crystal	symmetry	theory	electronic part of the polarisability (αel) [Å³ per formula unit]
ZrNbO4	P2/c	ML-hybrid DFT (HSE06)	10.0
Sm2OS2	P21/c	ML-hybrid DFT (HSE06)	14.8